crystal  symmetry  functional  mean electron mass [electron masses]
AlS  C2/m, No. 12  ML-r2SCAN+rVV10  0.56
SrMgTe2  R-3m, No. 166  ML-r²SCAN  0.39
BaMgGeP4  P2_1, No. 4  ML-r²SCAN  0.56
Zn3Be6SeS8  Imm2, No. 44  ML-r2SCAN+rVV10  0.45